| Formula | Symmetry | Functional | Result |
|---|---|---|---|
| rhombohedral Sm3Rh4As4 (samarium rhodium arsenide) | R-3, No. 148 | ML-DFT (r2SCAN) | ħω_p (r²SCAN) 2.2 eV |
| tetragonal intermetallic Er6Al3Pt4Rh2 | P4mm, No. 99 | ML-DFT (r2SCAN) | plasma frequency ωp 3.4 eV |
| monoclinic SnVSe4 (tin vanadium selenide) | C2/m, No. 12 | ML-r2SCAN+rVV10 | plasma frequency ωp 1.7 eV |
| tetragonal Ac2TlGe2 (actinium thallium germanide) | P4/mbm, No. 127 | ML-DFT (r2SCAN) | plasma frequency ωp 3.0 eV |
| Y6ZnNiAg3Sn4 | F-43m | ML-DFT (r2SCAN) | plasma frequency ωp 2.2 eV |
| ScPdTi3 | Cmcm | ML-DFT (r2SCAN) | plasma frequency ωp 2.5 eV |
| CaPt6Cu6 | Immm | ML-DFT (r2SCAN) | plasma frequency ωp 4.2 eV |
| trigonal Mg8PIr2 | P-3, No. 147 | ML-DFT (r2SCAN) | plasma frequency ωp 3.8 eV |
| tetragonal intermetallic Ti11Co4PtRh6 | P4/mmm, No. 123 | ML-DFT (r2SCAN) | plasma frequency ωp 3.6 eV |
| monoclinic Zr3Sc5Fe4Pd6C2 | Cm, No. 8 | ML-DFT (r2SCAN) | plasma frequency ωp 2.0 eV |
| cubic intermetallic ZrPdZnAl | F-43m, No. 216 | ML-DFT (r2SCAN) | plasma frequency ωp 5.2 eV |
| monoclinic intermetallic Li8Pb3 | P2/c, No. 13 | ML-DFT (r2SCAN) | plasma frequency ωp 3.4 eV |
| monoclinic Sr4Y8Bi6SbN4 | C2/m, No. 12 | ML-r2SCAN+rVV10 | plasma frequency ωp 1.9 eV |
| ZrPd5Pt6 | Immm | ML-DFT (r2SCAN) | plasma frequency ωp 4.1 eV |
| ScPd6Cu | P4/mmm | ML-DFT (r2SCAN) | plasma frequency ωp 4.6 eV |
| Hf3Ni2Zn3 | P-62m | ML-DFT (r2SCAN) | plasma frequency ωp 3.8 eV |
| rhombohedral intermetallic LiMg2Cu3 | R3m, No. 160 | ML-DFT (r2SCAN) | plasma frequency ωp 7.1 eV |
| orthorhombic Zr2CoP (zirconium cobalt phosphide) | Amm2, No. 38 | ML-DFT (r2SCAN) | plasma frequency ωp 2.6 eV |
| trigonal Cs3Ag2TbF9 (cesium silver terbium fluoride) | P-3m1, No. 164 | ML-DFT (r2SCAN) | plasma frequency ωp 0.6 eV |
| orthorhombic intermetallic La2Pd4Au5 | Immm, No. 71 | ML-DFT (r2SCAN) | plasma frequency ωp 3.5 eV |
| tetragonal intermetallic Mn8Ir | I4/mmm, No. 139 | ML-DFT (r2SCAN) | plasma frequency ωp 3.3 eV |
| Ti3Nb3N | Fd-3m | ML-DFT (r2SCAN) | plasma frequency ωp 2.1 eV |
| VRhGe | Pnma | ML-DFT (r2SCAN) | plasma frequency ωp 1.1 eV |
| monoclinic intermetallic MnAl15Co4 | P2/c, No. 13 | ML-DFT (r2SCAN) | plasma frequency ωp 2.3 eV |